Interstitial O in BaY2O4 [Cmcm] was studied in ML-hybrid DFT (HSE06) (remark: further charges may be stable), where its (+/0) defect level above the top of the valence band equals 0.6 eV. Within ML-r2SCAN with HSE06 band edges, a hydrogen interstitial (H_i) in BaIn2O4 [P2_1/c] (remark: further charges may be stable) is found to have a (+/0) defect level above the top of the valence band of 2.7 eV. A silicon-on-zinc antisite (SiZn) in Zn2SiSe4 [Pnma] was studied in ML-hybrid DFT (HSE06) (remark: further charges may be stable), where its (+/0) defect level above the top of the valence band equals 1.4 eV. Within ML-hybrid DFT (HSE06), magnesium at the lithium position (MgLi) in α-Li2O (remark: further charges may be stable) is found to have a (+/0) defect level above the top of the valence band of 6.2 eV. Within ML-DD-RSH-CAM, interstitial hafnium (Hf_i) in Ba5Hf2N6 [P2_12_12_1] (remark: further charges may be stable) is found to have a (+/0) defect level above the top of the valence band of 2.6 eV. Within ML-hybrid DFT (HSE06), fluorine at the selenium position (FSe) in CdSe [P6_3mc] (remark: further charges may be stable) is found to have a (+/0) defect level above the top of the valence band of 1.6 eV. Se on Br's site in CaBr2·6H2O [P321] was studied in ML-hybrid DFT (HSE06) (remark: further charges may be stable), where its (+/0) defect level above the top of the valence band equals 1.6 eV. A germanium-on-magnesium antisite (GeMg) in SrMg3Ge4As6N2 [P-1] was studied in ML-r2SCAN with HSE06 band edges (remark: further charges may be stable), where its (+/0) defect level above the top of the valence band equals 0.7 eV. Within ML-hybrid DFT (HSE06), lanthanum at the calcium position (LaCa) in Ca2BiF [P2_1/c] (remark: further charges may be stable) is found to have a (+/0) defect level above the top of the valence band of 1.4 eV. F on S's site in HgCaSeS [R3m] was studied in ML-hybrid DFT (HSE06) (remark: further charges may be stable), where its (+/0) defect level above the top of the valence band equals 1.2 eV. O vacancy in Ba9Cu2Tl4O14 [C2/m] was studied in ML-DD-RSH-CAM (remark: further charges may be stable), where its (+/0) defect level above the top of the valence band equals 1.9 eV. Within ML-r2SCAN with HSE06 band edges, nitrogen at the oxygen position (NO) in LaSbO4 [P2_1/c] (remark: further charges may be stable) is found to have a (+/0) defect level above the top of the valence band of 1.1 eV. A missing oxygen atom (VO) in BaCa3Ti4O12 [R3m] was studied in ML-DD-RSH-CAM (remark: further charges may be stable), where its (+/0) defect level above the top of the valence band equals 4.6 eV. Within ML-r2SCAN with HSE06 band edges, interstitial Li in LiNbS3 [Pnma] (remark: further charges may be stable) is found to have a (+/0) defect level above the top of the valence band of 1.2 eV. Within ML-r2SCAN with HSE06 band edges, tantalum at the hafnium position (TaHf) in RbHfF5 [Cmce] (remark: further charges may be stable) is found to have a (+/0) defect level above the top of the valence band of 6.5 eV. Within ML-r2SCAN+rVV10 with HSE06 band edges, boron at the selenium position (BSe) in La10Se19 [P4_2/n] (remark: further charges may be stable) is found to have a (+/0) defect level above the top of the valence band of 0.4 eV. Interstitial nitrogen (N_i) in C6H5BKN3 [P-1] was studied in ML-hybrid DFT (HSE06) (remark: further charges may be stable), where its (+/0) defect level above the top of the valence band equals 1.6 eV. Within ML-hybrid DFT (HSE06), iodine at the tellurium position (ITe) in AuIn3Te5 [R3] (remark: further charges may be stable) is found to have a (+/0) defect level above the top of the valence band of 1.1 eV. Vanadium at the zinc position in Zn2GeSiP4 [I-4] was studied in ML-r2SCAN with HSE06 band edges (remark: further charges may be stable), where its (+/0) defect level above the top of the valence band equals 0.9 eV. Samarium at the oxygen position (SmO) in As2O5 [Pnna] was studied in ML-hybrid DFT (HSE06) (remark: further charges may be stable; 4f levels left out), where its (+/0) defect level above the top of the valence band equals 3.2 eV. Te on As's site in In3AsTe3 [Pmm2] was studied in ML-hybrid DFT (HSE06) (remark: further charges may be stable), where its (+/0) defect level above the top of the valence band equals 0.6 eV. A phosphorus-on-indium antisite (PIn) in InAlP2 [I2_12_12_1] was studied in ML-r2SCAN+rVV10 with HSE06 band edges (remark: further charges may be stable), where its (+/0) defect level above the top of the valence band equals 1.3 eV. Hydrogen at the selenium position (HSe) in TlPt2Se3 [P-3m1] was studied in ML-r2SCAN with HSE06 band edges (remark: further charges may be stable), where its (+/0) defect level above the top of the valence band equals 0.3 eV. Within ML-DD-RSH-CAM, a missing nitrogen atom (VN) in Ag3NSeS3 [R3c] (remark: further charges may be stable) is found to have a (+/0) defect level above the top of the valence band of 1.0 eV.